## La$_{2}$O$_{3}$/Sc$_{2}$O$_{3}$-doped B$_{2}$O$_{3}$ glass (12 mol% La$_{2}$O$_{3}$ and 8 mol% Sc$_{2}$O$_{3}$)
ML-r²SCAN+rVV10 results
remark: a learned potential made the glass
formation energy: -2.84 eV per atom

## SnO$_{2}$-WO$_{3}$-GeO$_{2}$ glass (molar ratio 76:13:11)
ML-r²SCAN+rVV10 results
remark: a learned potential made the glass
density (d): 6.33 g/cc